Approximate values from a learned model for possibly hypothetical materials (not first-principles results):

Calculations on MgAt2O6 [P-31m] with ML-r2SCAN yield a maximum phonon frequency of 668 cm^-1. Calculations on Rb2Sc2GeS6 [#12] with ML-r2SCAN+rVV10 yield a maximum phonon frequency of 374 cm^-1. Calculations on Ba3PO2N2H [#62] with ML-r2SCAN yield a maximum phonon frequency of 2300 cm^-1. Calculations on CuBe2SiTe4 [I-42m] with ML-r2SCAN+rVV10 yield a maximum phonon frequency of 481 cm^-1. Calculations on SrCu3InS4 [#40] with ML-r2SCAN yield a maximum phonon frequency of 354 cm^-1. With ML-r2SCAN, we obtain for NaLiMo2O7 [C2] a maximum phonon frequency of 1000 cm^-1. Calculations on BaYCuGaO5 [P4mm] with ML-r2SCAN+U yield a maximum phonon frequency of 707 cm^-1. Calculations on NiGe6H16 [#2] with ML-r2SCAN+rVV10 yield a maximum phonon frequency of 2331 cm^-1. Calculations on AgFe(CO3)2 [#15] with ML-r2SCAN yield a maximum phonon frequency of 1578 cm^-1. Calculations on Bi3Si2O8Cl [Pnma] with ML-r2SCAN yield a maximum phonon frequency of 1047 cm^-1. With ML-r2SCAN, we obtain for MgSiSb2 [#122] a maximum phonon frequency of 355 cm^-1. With ML-r2SCAN+rVV10, we obtain for In2SiS5 [P21] a maximum phonon frequency of 596 cm^-1. Calculations on Ba4SbPO [I4mm] with ML-r2SCAN+rVV10 yield a maximum phonon frequency of 349 cm^-1. With ML-r2SCAN+rVV10, we obtain for ordered LiIn0.5Al0.5Te2 [#82] a maximum phonon frequency of 360 cm^-1. Calculations on Ba2Cd2O3 [C2/m] with ML-r2SCAN yield a maximum phonon frequency of 521 cm^-1. With ML-r2SCAN+U, we obtain for Cs3Ca2Ti2P5Se6O34 [P-3] a maximum phonon frequency of 1162 cm^-1. Calculations on SrPd2 [P4/m] with ML-r2SCAN yield a maximum phonon frequency of 191 cm^-1. Calculations on CaTiGe2O7 [#5] with ML-r2SCAN yield a maximum phonon frequency of 939 cm^-1. Calculations on Zn2NiWO6 [#14] with ML-r2SCAN+U yield a maximum phonon frequency of 833 cm^-1. Calculations on Ra2Ge(SO3)4 [#14] with ML-r2SCAN yield a maximum phonon frequency of 1115 cm^-1. Calculations on Na5Gd4Ru4O16F [#4] with ML-r2SCAN yield a maximum phonon frequency of 761 cm^-1. With ML-r2SCAN, we obtain for LiAl5S8 [F-43m] a maximum phonon frequency of 516 cm^-1. Calculations on Sn3Mo(TaO4)6 [R3] with ML-r2SCAN yield a maximum phonon frequency of 982 cm^-1. With ML-r2SCAN, we obtain for ordered Sr1.5Ca0.5ZnAg3As3 [#65] a maximum phonon frequency of 231 cm^-1. With ML-r2SCAN, we obtain for Cr2SnSb2O7 [#2] a maximum phonon frequency of 741 cm^-1. With ML-r2SCAN+U, we obtain for CoVO(AsO4) [#2] a maximum phonon frequency of 903 cm^-1. With ML-r2SCAN, we obtain for AsP3 [#140] a maximum phonon frequency of 478 cm^-1. With ML-r2SCAN+U, we obtain for LiLa4Fe10O20 [#8] a maximum phonon frequency of 699 cm^-1. Calculations on La2NiO4 [#138] with ML-r2SCAN+U yield a maximum phonon frequency of 688 cm^-1. With ML-r2SCAN, we obtain for Zr2IrAs2 [#194] a maximum phonon frequency of 265 cm^-1. Calculations on Sc4V2O11 [#8] with ML-r2SCAN yield a maximum phonon frequency of 961 cm^-1. With ML-r2SCAN, we obtain for Sr3Cu3Co4 [#220] a maximum phonon frequency of 249 cm^-1.